melt-quenched amorphous Ge10As9Sb18Te63 (at.%); ML-r2SCAN with HSE06's shift (remark: a learned potential made the glass; this method failed a lab check); predicted Tauc gap: 0.60 eV
melt-quenched amorphous Al2O3–SiO2–La2O3 (33.6 mol% Al2O3, 50.7 mol% SiO2, 15.7 mol% La2O3); ML-r2SCAN with HSE06's shift (remark: a learned potential made the glass; this method failed a lab check); predicted Tauc gap: 6.47 eV
melt-quenched amorphous Ge30Sb7Te18Se45 (at.%); ML-r2SCAN with HSE06's shift (remark: a learned potential made the glass; this method failed a lab check); predicted Tauc gap: 1.04 eV
melt-quenched amorphous ZrO2–La2O3 (98 mol% ZrO2, 2 mol% La2O3); ML-r2SCAN with HSE06's shift (remark: a learned potential made the glass; this method failed a lab check); predicted Tauc gap: 5.07 eV
melt-quenched amorphous ZrO2–SiO2–HfO2 (60 mol% ZrO2, 25 mol% SiO2, 15 mol% HfO2); ML-r2SCAN with HSE06's shift (remark: a learned potential made the glass; this method failed a lab check); predicted Tauc gap: 5.33 eV
melt-quenched amorphous Sb12Te60S28 (at.%); ML-r2SCAN with HSE06's shift (remark: a learned potential made the glass; this method failed a lab check); predicted Tauc gap: 0.62 eV
melt-quenched amorphous Al2O3–HfO2–TiO2 (23.5 mol% Al2O3, 45.7 mol% HfO2, 30.9 mol% TiO2); ML-r2SCAN with HSE06's shift (remark: a learned potential made the glass; this method failed a lab check); predicted Tauc gap: 4.32 eV
melt-quenched amorphous SnO2–ZrO2 (64 mol% SnO2, 36 mol% ZrO2); ML-r2SCAN with HSE06's shift (remark: a learned potential made the glass; this method failed a lab check); predicted Tauc gap: 3.37 eV